intermetallic CaCu5Y2 [Immm] / ML-r²SCAN / R at λ = 550 nm 62 %